LuCs2NpS4 (#26) by ML-r²SCANh => static permittivity 12.0